Surrogate-model predictions

[ML-estimated HSE06] ferroelectric orthorhombic HfO2, substitutional As on the Hf sublattice paired with a F interstitial (remark: shallow levels aren't counted): +2/+1 level, VBM-referenced = 0.57 eV